Estimates, from a fitted model

Table. ML-estimated band gap energy [electron-volts].
Sr4Se3O4 is 1.95
AsSeBr is 2.02
Na$_{2}$ReH$_{9}$ (sodium rhenium hydride) is 5.43
Cu$_{1.83}$Ni$_{0.17}$O (copper nickel oxide) is 2.41
Cd$_{0.99}$Zn$_{0.01}$GeAs$_{2}$ is 0.60
Sr$_{0.94}$Ba$_{0.06}$TiO$_{3}$ (strontium barium titanium oxide) (I4/mcm) is 3.25
Li$_{2}$Zn$_{4}$Se$_{3}$S$_{2}$ is 3.02
TlYb(FS$_{3}$)$_{2}$ is 1.84
GaSb$_{0.81}$As$_{0.19}$ is 0.65
Rb2SnBr5.65I0.35 is 2.44
Rb$_{2}$SnI$_{0.09}$Br$_{5.91}$ is 2.78
Na12Hg2As6S23 is 2.44
PbTiSO$_{6}$ is 3.41
Mg$_{4}$Ba$_{5}$Ho$_{8}$O$_{21}$ (magnesium barium holmium oxide) is 5.19
CuBiS$_{0.8}$Se$_{0.2}$O is 1.00
RbAg11V4O16 is 2.07